Estimated by a model fitted to DFT

Fm-3m Ca(111) on P6422 TaSi2(10-10); ML-r²SCAN+rVV10; separation work: 2.44 J m⁻²
film of Pnma Ru<sub>2</sub>Si(010) on Pbcn Mo<sub>2</sub>C(010); ML-r²SCAN+rVV10; separation work: 4.54 J m⁻²
P-3m1 Pr2O3(0001) on C2/m Zn2V2O7(110); ML-r²SCAN+rVV10; separation work: 1.5 J m⁻²
Pbcn W2C(101) on P4/mmm CoPt(101); ML-r²SCAN+rVV10; separation work: 4.01 J m⁻²
film of I4/mmm Gd<sub>2</sub>BiO<sub>2</sub>(001) on P4/mmm FePd(101); ML-r²SCAN+rVV10; separation work: 3.05 J m⁻²
film of Pa-3 RuS<sub>2</sub>(100) on Fm-3m CaO(100); ML-r²SCAN+rVV10; separation work: 0.53 J m⁻²
film of P-3m1 Sc<sub>2</sub>C(01-11) on Fm-3m BaSe(100); ML-r²SCAN+rVV10 (remark: this method failed a lab check: work of separation); separation work: 0.66 J m⁻²
film of P6<sub>3</sub>/mmc RhTe(10-10) on I4/mmm In(110); ML-r²SCAN+rVV10; separation work: 1.27 J m⁻²
P63/m Nb3Se4(11-20) on Fm-3m Rh(111); ML-r²SCAN+rVV10; separation work: 1.97 J m⁻²
film of I4/mmm Ba<sub>2</sub>PbO<sub>4</sub>(001) on C2/m MnPS<sub>3</sub>(001); ML-r²SCAN+rVV10; separation work: 0.38 J m⁻²
film of Fd-3m LaRu<sub>2</sub>(111) on F-43m AlP(110); ML-r²SCAN+rVV10 (remark: this method failed a lab check: work of separation); separation work: 1.81 J m⁻²
Pm-3m ZrIr3(100) on Fm-3m Pb(110); ML-r²SCAN+rVV10; separation work: 3.08 J m⁻²